According to ML-r2SCAN+rVV10 with HSE06 band edges, a L-Mg2NF(101)/monoclinic LaTaO4(001) stack has a valence band offset (Mg2NF relative to LaTaO4) of 2.26 eV.

At the ML-r2SCAN+rVV10 with HSE06 band edges level, a rhombohedral MoS2(0001)/SiC(110) (F-43m) stack shows a valence band offset (MoS2 relative to SiC) of 1.00 eV.

According to ML-r2SCAN+rVV10 with HSE06 band edges, a rhombohedral RbSmO2(0001)/monoclinic ZrSe3(001) stack (remark: 4f levels left out) has a valence band offset (RbSmO2 relative to ZrSe3) of 0.04 eV.

At the ML-r2SCAN+rVV10 with HSE06 band edges level, I-42d CuBS2(101) on P-3m1 HfS2(0001) shows a valence band offset (CuBS2 relative to HfS2) of 0.95 eV.

At the ML-r2SCAN+rVV10 with HSE06 band edges level, a tetragonal Sr2TiO4(001)/monoclinic InGa3N4(010) [wurtzite (11-20)] stack shows a valence band offset (Sr2TiO4 relative to InGa3N4) of -2.04 eV.

At the ML-r2SCAN+rVV10 with HSE06 band edges level, a tetragonal LaOCl(001)/tetragonal CuGaS2(110) stack shows a valence band offset (LaOCl relative to CuGaS2) of -2.25 eV.

According to ML-r2SCAN+rVV10 with HSE06 band edges, F-43m TiPtSn(110) on Pm-3m SrTiO3(100), fit 2 has a valence band offset (TiPtSn relative to SrTiO3) of 2.88 eV.

According to ML-r2SCAN+rVV10 with HSE06 band edges, a monoclinic As2Te3(100)/cubic Ge(111) stack has a valence band offset (As2Te3 relative to Ge) of -0.42 eV.

According to ML-r2SCAN+rVV10 with HSE06 band edges, an orthorhombic Sb2S3(100)/orthorhombic SrV2O6(101) stack, fit 2 has a valence band offset (Sb2S3 relative to SrV2O6) of 2.25 eV.

At the ML-r2SCAN+rVV10 with HSE06 band edges level, R-3m Bi4Te3(10-14) on Fd-3m Si(100) shows a valence band offset (Bi4Te3 relative to Si) of 0.50 eV.

According to ML-r2SCAN+rVV10 with HSE06 band edges, a cubic KZnF3(100)/rhombohedral Bi2Se3(0001) stack has a valence band offset (KZnF3 relative to Bi2Se3) of -1.81 eV.

According to ML-r2SCAN+rVV10 with HSE06 band edges, a cubic Na2Se(110)/rhombohedral Ba2BiSbO6(01-12) stack has a valence band offset (Na2Se relative to Ba2BiSbO6) of -0.10 eV.

At the ML-r2SCAN+rVV10 with HSE06 band edges level, a CaFe2O4-type SrY2O4(100)/cubic ZnSe(100) stack, fit 2 shows a valence band offset (SrY2O4 relative to ZnSe) of -1.52 eV.

According to ML-r2SCAN+rVV10 with HSE06 band edges, Pm-3m Ca3PN(110) on P42/mnm SnO2(110) has a valence band offset (Ca3PN relative to SnO2) of 3.42 eV.

At the ML-r2SCAN+rVV10 with HSE06 band edges level, P-3m1 Nd2O2Se(01-11) on Fm-3m KBr(100) (remark: 4f levels left out) shows a valence band offset (Nd2O2Se relative to KBr) of 2.05 eV.

At the ML-r2SCAN+rVV10 with HSE06 band edges level, a cubic GaSb(110)/rhombohedral B6P(10-11) stack shows a valence band offset (GaSb relative to B6P) of 1.49 eV.

At the ML-r2SCAN+rVV10 with HSE06 band edges level, an orthorhombic BaAu2P4(111)/orthorhombic Bi2SiO5(100) stack shows a valence band offset (BaAu2P4 relative to Bi2SiO5) of 2.73 eV.

At the ML-r2SCAN+rVV10 with HSE06 band edges level, Cmc21 SrBi2Ta2O9(100) on Fm-3m CaO(100) shows a valence band offset (SrBi2Ta2O9 relative to CaO) of -0.34 eV.

At the ML-r2SCAN+rVV10 with HSE06 band edges level, P-6m2 InSe(0001) on P-3m1 La2O2Se(0001) shows a valence band offset (InSe relative to La2O2Se) of -0.85 eV.

At the ML-r2SCAN+rVV10 with HSE06 band edges level, a rock-salt LiF(100)/tetragonal CdSnAs2(110) stack shows a valence band offset (LiF relative to CdSnAs2) of -4.87 eV.

According to ML-r2SCAN+rVV10 with HSE06 band edges, a rhombohedral MoS2(0001)/trigonal TiS2(0001) stack has a valence band offset (MoS2 relative to TiS2) of 0.07 eV.

At the ML-r2SCAN+rVV10 with HSE06 band edges level, a cubic Rb2Te(111)/trigonal CaMg2Bi2(0001) stack shows a valence band offset (Rb2Te relative to CaMg2Bi2) of -2.19 eV.

According to ML-r2SCAN+rVV10 with HSE06 band edges, Cc Cu2GeS3(010) on Fm-3m LiF(100), fit 2 has a valence band offset (Cu2GeS3 relative to LiF) of 4.88 eV.

At the ML-r2SCAN+rVV10 with HSE06 band edges level, Pnma GeS(001) on Cmc21 Zn2PN3(100) shows a valence band offset (GeS relative to Zn2PN3) of 1.09 eV.